# Output of a DFT surrogate (not simulated directly)

ML-r2SCAN+rVV10 with HSE06 band edges predicts that a Li antisite on the Al site in LiCuAlBS<sub>4</sub> in Pc, #7 (in the growth that favours it most) (remark: further charges may be stable) has a formation energy with Fermi level in mid gap of 0.24 eV. ML-HSE predicts that an Al atom occupying a Ge lattice site in germanium dioxide (GeO<sub>2</sub>) in P3<sub>2</sub>21, #154 (remark: further charges may be stable) has a transition level above valence band (0/-1) of 1.42 eV. ML-r²SCAN gives amorphous Sr68Si23Sc9 oxynitride with 32% N (remark: a learned potential made the glass) a predicted gap with tail states of 2.11 eV. ML-r2SCAN+rVV10 with HSE06 band edges predicts that the cubic Xe(111)/rhombohedral MoS<sub>2</sub>(0001) interface has a valence offset (film less substrate) of -2.38 eV. ML-r²SCAN gives the Co<sub>2</sub>MnGe(110) surface in Imm2, #44 a work function of 4.49 eV. ML-r²SCAN gives the SbPt<sub>3</sub>(100) surface in Pm-3m, #221 an adsorption energy of H by r2SCAN of -0.53 eV. ML-r2SCAN+rVV10 gives a-SiO<sub>2</sub>-HfO<sub>2</sub>-Al<sub>2</sub>O<sub>3</sub> (molar ratio 49.7:46.6:3.6) (remark: a learned potential made the glass) a formation energy of -3.28 eV/atom. ML-r²SCAN predicts that WTc in P6/mmm has a shear modulus of 112 GPa. ML-GGA-PBEsol gives B1 neptunium monoselenide a shear modulus of 39.0 GPa. ML-r2SCAN, quasi-harmonic to first order gives LaCeTeO<sub>6</sub> in P-6c2, #188 a mean linear thermal expansion at 300 K by r2SCAN of 6.9 10⁻⁶/K. ML-r2SCAN+rVV10 gives HgRuCl<sub>6</sub> in C2/m, #12 a hole mass of 3.6 m_e. ML-r2SCAN with HSE06's shift gives amorphous Si64Mg31Ca5 oxynitride with 24% N (remark: a learned potential made the glass; this method failed a lab check) a predicted Tauc gap of 5.47 eV. ML-r²SCAN predicts that a-B<sub>2</sub>O<sub>3</sub>-La<sub>2</sub>O<sub>3</sub> (37 mol% La<sub>2</sub>O<sub>3</sub>, balance B<sub>2</sub>O<sub>3</sub>) (remark: a learned potential made the glass) has a static dielectric constant of 12.1. ML-r²SCAN predicts that La2Pt2Sr in Immm has a predicted band gap of 0.00 eV. ML-r²SCAN gives a-SiO<sub>2</sub>-Sc<sub>2</sub>O<sub>3</sub>-La<sub>2</sub>O<sub>3</sub> (molar ratio 83:11.1:5.8) (remark: a learned potential made the glass) a formation energy of -3.13 eV/atom. ML-r2SCAN+rVV10 gives a-Al<sub>2</sub>O<sub>3</sub>-Ta<sub>2</sub>O<sub>5</sub>-TiO<sub>2</sub> (molar ratio 32:24.2:43.8) (remark: a learned potential made the glass) a Young's modulus of 119 GPa.